Learned estimates of DFT results for possibly hypothetical materials (not first-principles results).

amorphous Bi53P47 oxide was studied in ML-r2SCAN+rVV10 (remark: a learned potential made the glass), where its modulus of elasticity in tension equals 49.4 GPa.

amorphous Y72H28 at 2.522 g/cm³ was studied in ML-r2SCAN+rVV10 (remark: a learned potential made the glass), where its modulus of elasticity in tension equals 64 GPa.

Within ML-r2SCAN+rVV10, amorphous Hf-Ti-O-N (cation ratio Hf:Ti = 57:43, N/(N+O) = 0.16) (remark: a learned potential made the glass) is found to have a modulus of elasticity in tension of 150 GPa.

Within ML-r2SCAN+rVV10, amorphous Si-Al-Zr-O-N (cation ratio Si:Al:Zr = 50:31:19, N/(N+O) = 0.5) (remark: a learned potential made the glass) is found to have a modulus of elasticity in tension of 164 GPa.

amorphous Si-Y-Al-O-N (cation ratio Si:Y:Al = 58:31:11, N/(N+O) = 0.5) was studied in ML-r2SCAN+rVV10 (remark: a learned potential made the glass), where its modulus of elasticity in tension equals 141 GPa.

amorphous Ba66Sn21Ge13 oxide was studied in ML-r2SCAN+rVV10 (remark: a learned potential made the glass), where its modulus of elasticity in tension equals 48.2 GPa.

Within ML-r2SCAN+rVV10, amorphous Ti83Ta13Ge4 oxide (remark: a learned potential made the glass) is found to have a modulus of elasticity in tension of 115 GPa.

amorphous In–Mo (69 at.% In and 31 at.% Mo, density 2.560 g/cm³) was studied in ML-r2SCAN+rVV10 (remark: a learned potential made the glass), where its modulus of elasticity in tension equals 89 GPa.

Within ML-r2SCAN meta-GGA, amorphous Ta–Ni–Ga (52 at.% Ta, 26 at.% Ni and 22 at.% Ga) (remark: a learned potential made the glass; the modulus is about 15% above a fully relaxed glass's) is found to have a modulus of elasticity in tension of 144 GPa.

amorphous Al-Mg-B-O-N (cation ratio Al:Mg:B = 66:26:8, N/(N+O) = 0.09) was studied in ML-r2SCAN+rVV10 (remark: a learned potential made the glass), where its modulus of elasticity in tension equals 140 GPa.

amorphous NbTaLaO$_{x}$ (Nb:Ta:La = 61:33:6) was studied in ML-r2SCAN+rVV10 (remark: a learned potential made the glass), where its modulus of elasticity in tension equals 72 GPa.

amorphous Ta21Sn17Se62 was studied in ML-r2SCAN+rVV10 (remark: a learned potential made the glass), where its modulus of elasticity in tension equals 30.9 GPa.